Estimated by a model fitted to DFT

{"compound": "Pm-3m AuZn(110) on I41/amd WB(001)", "method": "estimated r²SCAN+rVV10", "work of separation [J/m²]": 2.46}
{"compound": "Li₂Te(111) (Fm3̄m)/ZrMo₂O₈(201̄) (C2/c) interface", "method": "estimated r²SCAN+rVV10", "work of separation [J/m²]": 0.7}
{"compound": "Ni₃B(001) (Pnma)/Li₂CN₂(101) (I4/mmm) interface", "method": "estimated r²SCAN+rVV10", "remark": "this method failed a lab check: work of separation", "work of separation [J/m²]": 1.12}
{"compound": "CaAg(010) (Cmcm)/TbZn(110) (Pm3̄m) interface", "method": "estimated r²SCAN+rVV10", "work of separation [J/m²]": 1.52}
{"compound": "Th(100) (Fm3̄m)/Ta₃Al₂C(100) (P4₁32) interface", "method": "estimated r²SCAN+rVV10", "work of separation [J/m²]": 3.59}
{"compound": "I4mm BaSrTi2O6(110) [perovskite (100)] on Pnma SrHfO3(001)", "method": "estimated r²SCAN+rVV10", "work of separation [J/m²]": 1.65}
{"compound": "HoTe(100) (Fm3̄m)/YGe(010) (Cmcm) interface", "method": "estimated r²SCAN+rVV10", "work of separation [J/m²]": 1.18}
{"compound": "KF(100) (Fm3̄m)/ZnGa₂Se₄(100) (I4̄) interface", "method": "estimated r²SCAN+rVV10", "work of separation [J/m²]": 0.19}